# Output of a DFT surrogate for possibly hypothetical materials (not first-principles results)

[ML-r2SCAN with HSE06 band edges] Mg3ZnO4 (space group Pmmm), F on O's site, in the growth that favours it most (remark: further charges may be stable): defect formation energy at mid-gap = 0.41 eV
[ML-r2SCAN with HSE06 band edges] K2ZnO2 (space group Pbcn), O vacancy, in the growth that favours it most (remark: further charges may be stable): defect formation energy at mid-gap = 0.84 eV
[ML-r2SCAN with HSE06 band edges] Pb2NbO2(SeO3)2Br (space group P21), O vacancy, in the growth that favours it most (remark: further charges may be stable): defect formation energy at mid-gap = 1.23 eV
[an ML model of the study of a defect (r2SCAN+rVV10, against HSE06's band edges, with one trapped carrier's self-interaction removed)] BeSe (space group F-43m), Br on Se's site (remark: further charges may be stable): defect formation enthalpy at mid-gap EF under the growth conditions most favourable to the defect = 0.84 eV
[ML-r2SCAN with HSE06 band edges] TaMg2N3 (space group No. 12), Ti-for-Ta substitution, in the growth that favours it most (remark: further charges may be stable): defect formation energy at mid-gap = 0.39 eV
[ML-r2SCAN with HSE06 band edges] Zn3Sb2As4 (space group No. 4), N-for-As substitution, in the growth that favours it most (remark: further charges may be stable): defect formation energy at mid-gap = 1.85 eV
[an ML model of the study of a defect (r2SCAN+rVV10, against HSE06's band edges)] ordered CdTe0.5Se0.25S0.25 (space group No. 121), interstitial H atom (remark: further charges may be stable): defect formation enthalpy at mid-gap EF under the growth conditions most favourable to the defect = 1.34 eV
[ML-r2SCAN+rVV10 with HSE06 band edges] ordered Hg0.5Mg0.5Te (space group No. 115), I-for-Te substitution, in the growth that favours it most (remark: further charges may be stable): defect formation energy at mid-gap = 0.29 eV
[ML-r2SCAN+rVV10 with HSE06 band edges] Cd4SeS3 (space group Pmn21), interstitial Li, in the growth that favours it most (remark: further charges may be stable): defect formation energy at mid-gap = -0.23 eV
[ML-r2SCAN with HSE06 band edges] HfBaSi3O9 (space group No. 188), Ca-for-Ba substitution, in the growth that favours it most (remark: further charges may be stable): defect formation energy at mid-gap = 0.62 eV
[ML-r2SCAN with HSE06 band edges] Ta2Bi2HgO9 (space group No. 36), interstitial H atom, in the growth that favours it most (remark: further charges may be stable): defect formation energy at mid-gap = 0.05 eV
[an ML model of the study of a defect (r2SCAN+rVV10, against HSE06's band edges)] Al8Sb9Te6As3 (space group No. 121), interstitial Be atom (remark: further charges may be stable): defect formation enthalpy at mid-gap EF under the growth conditions most favourable to the defect = 2.07 eV
[an ML model of the study of a defect (r2SCAN+rVV10, against HSE06's band edges)] SbAsS3 (space group Pnma), Te on Sb's site (remark: further charges may be stable): defect formation enthalpy at mid-gap EF under the growth conditions most favourable to the defect = 0.38 eV
[an ML model of the study of a defect (r2SCAN+rVV10, against HSE06's band edges)] B3 SrTe, interstitial N atom (remark: further charges may be stable): defect formation enthalpy at mid-gap EF under the growth conditions most favourable to the defect = 3.37 eV
[ML-r2SCAN+rVV10 with HSE06 band edges] BaLiAs (space group No. 187), Ca-for-Li substitution, in the growth that favours it most (remark: further charges may be stable): defect formation energy at mid-gap = 0.51 eV
[ML-r2SCAN+rVV10 with HSE06 band edges] AlHg2AgTe4 (space group No. 121), Sb-for-Te substitution, in the growth that favours it most (remark: further charges may be stable): defect formation energy at mid-gap = 0.82 eV